Estimates for ideal, clean interfaces

formula & theory & remark & work of separation [J/m²] \\
\hline
CuZn(110) on B2O3(01−11) (trigonal boria structure) & surrogate r²SCAN+rVV10 & this method failed a lab check: a work of adhesion's change between two substrates & 0.28 \\
Pm-3m TbZn(110) on Pm-3m BaNbO3(110) & surrogate r²SCAN+rVV10 & - & 1.88 \\
ThTe (100) [Pm$\bar{3}$m] with a V$_8$N (110) [P4$_2$/mnm] overlayer & surrogate r²SCAN+rVV10 & - & 3.3 \\
Cu$_2$ZnGeSe$_4$ (001) [I$\bar{4}$2m] with a Mo$_2$GaC (0001) [P6$_3$/mmc] overlayer & surrogate r²SCAN+rVV10 & this method failed a lab check: work of separation & 2.71 \\
P4/mmm NbIr(100) on Fm-3m Ir(110) & surrogate r²SCAN+rVV10 & - & 5.67 \\
TlInS$_2$ (0001) [P6$_3$/mmc] with a Ge (110) [Fd$\bar{3}$m] overlayer & surrogate r²SCAN+rVV10 & - & 0.69 \\
Im-3m Ta(100) on P4/mmm Sr2Nb5O9(001) & surrogate r²SCAN+rVV10 & - & 2.38 \\
NaF (100) [Fm$\bar{3}$m] with a BaMg$_2$P$_2$ (0001) [P$\bar{3}$m1] overlayer & surrogate r²SCAN+rVV10 & - & 0.53 \\
Ag$_2$O (110) [Pn$\bar{3}$m] with a V$_3$Sb (110) [Pm$\bar{3}$n] overlayer & surrogate r²SCAN+rVV10 & this method failed a lab check: work of separation & 5.13 \\
AgCuS (001) [Cmcm] with a Nd$_2$O$_2$S (0001) [P$\bar{3}$m1] overlayer & surrogate r²SCAN+rVV10 & - & 1.03 \\
Pa-3 PdSb2(100) on Fm-3m GdSb(100) & surrogate r²SCAN+rVV10 & - & 1.35 \\
ThNiSn (110) [F$\bar{4}$3m] with a GeTe (110) [Fm$\bar{3}$m] overlayer & surrogate r²SCAN+rVV10 & - & 1.63 \\
Pt$_3$Ge (211) [I4/mcm] with a Mg (0001) [P6$_3$/mmc] overlayer & surrogate r²SCAN+rVV10 & - & 3.25 \\
α-MoB-type MoB (112) with a Co (0001) overlayer & surrogate r²SCAN+rVV10 & this method has passed no lab check, and failed one on pairs that react & 4.24 \\
P-6m2 WC(11-20) on Fm-3m Al(111) & surrogate r²SCAN+rVV10 & - & 4.03 \\
Li-terminated γ-LiAlO2-type LiAlO$_2$ (101) with a Tl (0001) overlayer & surrogate r²SCAN+rVV10 & this method failed a lab check: a work of adhesion's change between two substrates & 0.37 \\
Ti-terminated 211 MAX-type Ti$_2$SnC (0001) with a Ba (110) overlayer & surrogate r²SCAN+rVV10 & this method has passed no lab check, and failed one on pairs that react & 1.75 \\
SnSe$_2$ (0001) [P$\bar{3}$m1] with a RbTmS$_2$ (0001) [R$\bar{3}$m] overlayer & surrogate r²SCAN+rVV10 & - & 0.39 \\
NbAs (101) [I4$_1$md] with an Au (110) [Fm$\bar{3}$m] overlayer & surrogate r²SCAN+rVV10 & - & 2.48 \\
Ti-terminated aluminium diboride-type TiB$_2$ (0001) with a Pd (001) overlayer & surrogate r²SCAN+rVV10 & this method has passed no lab check, and failed one on pairs that react & 6.08 \\
PdCoO$_2$ (01$\bar{1}$2) [R$\bar{3}$m] with a Ti$_8$Se$_3$ (001) [C2/m] overlayer & surrogate r²SCAN+rVV10 & - & 3.46 \\
F-43m CuI(110) on P63/m Ba4Ta2O9(10-10) & surrogate r²SCAN+rVV10 & - & 0.28 \\
P-3m1 Ge2As2Te5(0001) on Fm-3m Rb2PtCl6(111) & surrogate r²SCAN+rVV10 & - & 0.29 \\
MoC (10$\bar{1}$1) [P$\bar{6}$m2] with a Cu$_6$Sn$_5$ (100) [C2/c] overlayer & surrogate r²SCAN+rVV10 & - & 2.68 \\
Ba$_2$ZrO$_4$ (001) [I4/mmm] with a Ni$_3$S$_2$ (10$\bar{1}$1) [R32] overlayer & surrogate r²SCAN+rVV10 & this method failed a lab check: work of separation & 1.29 \\
Sb(0001) on HfO2(110) (polar orthorhombic hafnia structure) & surrogate r²SCAN+rVV10 & this method failed a lab check: a work of adhesion's change between two substrates & 0.58 \\
PtSn (10$\bar{1}$1) [P6$_3$/mmc] with a TaN (100) [Fm$\bar{3}$m] overlayer & surrogate r²SCAN+rVV10 & - & 2.1 \\
CrO$_2$ (100) [P4$_2$/mnm] with a Cu$_3$Ge (100) [Pmmn] overlayer & surrogate r²SCAN+rVV10 & - & 1.26 \\
Immm Li2PdO2(001) on C2/c Ba2ZnO3(001) & surrogate r²SCAN+rVV10 & - & 0.8 \\
Cmcm ZrGe2(010) on Ibam SiS2(010) & surrogate r²SCAN+rVV10 & this method failed a lab check: work of separation & 0.97 \\
TmAu (111) [Pm$\bar{3}$m] with a ZrRh$_3$ (111) [Pm$\bar{3}$m] overlayer & surrogate r²SCAN+rVV10 & - & 3.3 \\
P63/mmc WSe2(0001) on Fm-3m Rb2Se(111) & surrogate r²SCAN+rVV10 & - & 0.24 \\